Calculated results with some random noise added

compound & space group & case & method & remark & association energy (energy cost of separating the pair) for Si_{Hf}^{-2} + Y_{Hf}^{-1} -> (Si_{Hf}–Y_{Hf})^{-3} [eV] \\
\hline
monoclinic HfO2 & P21/c & Si on Hf's site next to Y on Hf's site & approximate HSE & some electrons of Si_Hf–Y_Hf(-3) may be the host's own; some electrons of Si_Hf(-2) may be the host's own & -0.15 \\